Q: What does ML-r²SCAN+SOC give for C₇H₆BNO₂ (P2₁/c)?
A: The linear spin-splitting coefficient for holes is 0.000 eV Å.